- amorphous Fe71Co22Y7: ML-r2SCAN (remark: a learned potential made the glass) density 7.48 g/cm^3
- amorphous Ti30Sb30La21Ta19 oxide: ML-r²SCAN+rVV10 (remark: a learned potential made the glass) density 5.82 g/cm^3
- amorphous C82Zn18 oxide: ML-r²SCAN+rVV10 (remark: a learned potential made the glass) density 3.12 g/cm^3
- melt-quenched amorphous Al2O3-Sc2O3-TeO2 (26.1 mol% TeO2 and 13.9 mol% Sc2O3, balance Al2O3): ML-r²SCAN+rVV10 (remark: a learned potential made the glass) density 3.81 g/cm^3
- amorphous Nb41P38Hf21 oxide: ML-r²SCAN+rVV10 (remark: a learned potential made the glass) density 4.32 g/cm^3
- amorphous Hf37As19Se44: ML-r²SCAN+rVV10 (remark: a learned potential made the glass) density 8.58 g/cm^3
- a-Ti64Co16Ni13B7: ML-r2SCAN (remark: a learned potential made the glass) density 5.71 g/cm^3
- melt-quenched amorphous Se64As23Sb13: ML-r²SCAN+rVV10 (remark: a learned potential made the glass) density 4.68 g/cm^3